Output of a DFT surrogate for real and hypothetical materials:

Crystal; Space group; Method; Remark; Result
amorphous TaSiGaON (16.2 at.% Ta, 15.8 at.% Si, 5.7 at.% Ga, 25.5 at.% O and 36.8 at.% N); -; ML-r2SCAN+rVV10; a learned potential made the glass; elastic modulus 146 GPa
Ga2W5Fe (110); Cmmm; ML-r2SCAN; -; work function 4.6 eV
Au2PtSr6; P21/c; ML-r2SCAN; -; intraband plasma frequency 1.9 eV
Al3Mg/ZrO2 interface; -; ML-r2SCAN; "a learned potential made the glass; this method failed a lab check"; WF_eff 3.6 eV